Estimated by a model fitted to DFT

Ba(110)/RuB2(110) (ruthenium diboride structure) interface by surrogate r²SCAN+rVV10 (remark: this method has passed no lab check, and failed one on pairs that react) -> work of interfacial separation per unit area 2 J m⁻²
SiO2(10-10) (P3221) covered by NbIr3(111) (Pm-3m) by surrogate r²SCAN+rVV10 (remark: this method failed a lab check: work of separation) -> interface separation energy 3.05 J m⁻²
NiAl(110) on TiSi-ended Ti5Si3(0001) (Mn5Si3 structure) by surrogate r²SCAN+rVV10 (remark: this method has passed no lab check, and failed one on pairs that react) -> work of interfacial separation per unit area 2.8 J m⁻²
YSi2(11-20) (P6/mmm) covered by IrGe(101) (Pnma) by surrogate r²SCAN+rVV10 -> interface separation energy 2.48 J m⁻²
LiF(100) (Fm-3m) covered by Bi2GeO5(110) (Cmc21) by surrogate r²SCAN+rVV10 -> interface separation energy 0.53 J m⁻²
PrNbO4(22-1) (C2/c) covered by KLuS2(0001) (R-3m) by surrogate r²SCAN+rVV10 -> interface separation energy 0.28 J m⁻²
P21/c Ba2TiO4(010) on P21/c SrBiO3(011) by surrogate r²SCAN+rVV10 -> interface separation energy 1.39 J m⁻²
Ni(100) (Fm-3m) covered by Nb21S8(100) (I4/m) by surrogate r²SCAN+rVV10 -> interface separation energy 3.98 J m⁻²
Cmcm YSi(010) on Fd-3m Ca2Ta2O7(100) by surrogate r²SCAN+rVV10 (remark: this method failed a lab check: work of separation) -> interface separation energy 1.15 J m⁻²
PbCl2(001) (Pnma) covered by Sr2NI(10-14) (R-3m) by surrogate r²SCAN+rVV10 -> interface separation energy 0.54 J m⁻²
MoO3(100) (Pnma) covered by Th(111) (Fm-3m) by surrogate r²SCAN+rVV10 (remark: this method failed a lab check: work of separation) -> interface separation energy 5.14 J m⁻²
Th2N2Te(101) (I4/mmm) covered by RbSmS2(0001) (R-3m) by surrogate r²SCAN+rVV10 -> interface separation energy 0.8 J m⁻²
Ta(110)/Mo-ended Mo3Si(110) (A15 structure) interface by surrogate r²SCAN+rVV10 (remark: this method has passed no lab check, and failed one on pairs that react) -> work of interfacial separation per unit area 4.87 J m⁻²
BaMg2Sb2(0001) (P-3m1) covered by VTc(100) (Pm-3m) by surrogate r²SCAN+rVV10 (remark: this method failed a lab check: work of separation) -> interface separation energy 2.33 J m⁻²
LaPd3(100) (Pm-3m) covered by SrAg5(0001) (P6/mmm) by surrogate r²SCAN+rVV10 -> interface separation energy 2.78 J m⁻²
WC(10-10) (P-6m2) covered by Pd7Se2(10-1) (P21/c) by surrogate r²SCAN+rVV10 -> interface separation energy 2.73 J m⁻²